{"compound": "Pb28H18N6O10Zn2", "space_group": "P-1", "method": "ML-r2SCAN+rVV10", "Young's modulus [GPa]": 27.6}